At the ML-r²SCAN+rVV10 level, Na2RuO6H6 (P1, No. 1) (remark: without LO-TO splitting) shows a highest-frequency Γ mode without LO–TO splitting of 3568 cm^-1.

At the ML-r²SCAN level, CuBaSb2O7 (P21/c, No. 14) (remark: without LO-TO splitting) shows a highest-frequency Γ mode without LO–TO splitting of 757 cm^-1.

According to ML-HSE, WSi2O7 (P4bm, No. 100) (remark: without LO-TO splitting) has a highest-frequency Γ mode without LO–TO splitting of 1243 cm^-1.

At the ML-r²SCAN level, Al4MgO7 (P31m, No. 157) (remark: without LO-TO splitting) shows a highest-frequency Γ mode without LO–TO splitting of 907 cm^-1.

At the ML-r²SCAN+rVV10 level, Si6H8BeKN4 (Cmc21) (remark: without LO-TO splitting) shows a highest-frequency Γ mode without LO–TO splitting of 2807 cm^-1.

At the ML-r²SCAN level, SiAg6Ge2S3O6 (P-1) (remark: without LO-TO splitting) shows a highest-frequency Γ mode without LO–TO splitting of 931 cm^-1.

At the ML-r²SCANh level, InBi3O6 (Cmc21, No. 36) (remark: without LO-TO splitting) shows a highest-frequency Γ mode without LO–TO splitting of 615 cm^-1.

At the ML-r²SCAN level, In2IrBa (Cmcm, No. 63) (remark: without LO-TO splitting) shows a highest-frequency Γ mode without LO–TO splitting of 157 cm^-1.

At the ML-r²SCAN+U level, beta-NaVO5P (remark: without LO-TO splitting) shows a highest-frequency Γ mode without LO–TO splitting of 1174 cm^-1.

At the ML-r²SCAN+rVV10 level, ZrNBr (R-3m) (remark: without LO-TO splitting) shows a highest-frequency Γ mode without LO–TO splitting of 628 cm^-1.

At the ML-r²SCANh level, BaSmCuSe3 (Cmcm) (remark: without LO-TO splitting) shows a highest-frequency Γ mode without LO–TO splitting of 193 cm^-1.

At the ML-r²SCAN level, RbGdS2O8 (P2/c, No. 13) (remark: without LO-TO splitting) shows a highest-frequency Γ mode without LO–TO splitting of 1267 cm^-1.

According to ML-r²SCAN+rVV10, SnCr2BaS5 (P-1, No. 2) (remark: without LO-TO splitting) has a highest-frequency Γ mode without LO–TO splitting of 366 cm^-1.

At the ML-r²SCAN level, C8H6ClNO2 (P212121) (remark: without LO-TO splitting) shows a highest-frequency Γ mode without LO–TO splitting of 3256 cm^-1.

At the ML-PBEsol+U level, Mn3Li4O8 (R-3m, No. 166) (remark: without LO-TO splitting) shows a highest-frequency Γ mode without LO–TO splitting of 678 cm^-1.

At the ML-PBEsol+U level, Cu2VO4 (P-1) (remark: without LO-TO splitting) shows a highest-frequency Γ mode without LO–TO splitting of 822 cm^-1.